Machine-learning estimates, not calculations

We ran ML-HSE06 on the C–N complex (C_N–N_i) in gallium(III) nitride (remark: shallow levels aren't counted) and found that its transition level above valence band (+2/0) is 1.38 eV.

We ran ML-estimated HSE06 on the Na–vacancy complex (NaHf–VO) in hafnium dioxide (space group Pca21, No. 29) and found that its binding energy (positive if they attract) (Fermi level at the conduction band's bottom) is -0.43 eV.

We ran ML-HSE06 on the Be–P complex (BeSi–PSi) in low quartz (silicon dioxide) (remark: shallow levels aren't counted) and found that its transition level above valence band (0/-1) is 2.08 eV.

We ran ML-estimated HSE06 on the Hf–Te complex (HfSi–TeN) in β-trisilicon tetranitride and found that its binding energy (positive if they attract) (Hf_Si(0) + Te_N(+2) → Hf_Si–Te_N(+2)) is 0.73 eV.

We ran ML-estimated HSE06 on the B–Na complex (B_Ga–Na_i) in gallium(III) arsenide and found that its binding energy (positive if they attract) (B_Ga(0) + Na_i(+1) → B_Ga–Na_i(+1)) is -0.09 eV.

We ran surrogate HSE06 on Hf on Zr's site next to Si on O's site in monoclinic ZrO2 (space group P21/c) and found that its binding energy (positive if they attract) (Fermi level at the conduction band's bottom) is 0.02 eV.

When diffusion of interstitial In in garnet Y3Al5O12 (space group Ia-3d, No. 230) (singly positive) is calculated with ML-predicted HSE06, the migration barrier is 0.83 eV.

We ran ML-HSE06 on the Be–In complex (BeZr–InZr) in hafnium zirconate (space group Pc, No. 7) (modeled as an ordered alloy) and found that its binding energy (positive if they attract) (Be_Zr(-2) + In_Zr(-1) → Be_Zr–In_Zr(-3)) is -0.05 eV.

We ran ML-estimated HSE06 on a defect pair of a Li substitutional on W and a vanadium interstitial in 2H-tungsten(IV) selenide (remark: shallow levels aren't counted) and found that its transition level above valence band (0/-1) is 0.61 eV.

When diffusion of interstitial N in zinc(II) oxide (triply positive) is calculated with estimated r²SCAN, the migration barrier is 1.19 eV.

When Pd migration by the interstitial mechanism in In2O3 (space group Ia-3) (bixbyite, charge +3) is calculated with ML-r²SCAN, the migration barrier is 1.28 eV.

When the Cl–I complex (ClC–IC) in 4H-carborundum is calculated with ML-HSE06 (remark: shallow levels aren't counted), the transition level above valence band (0/-1) is 3.02 eV.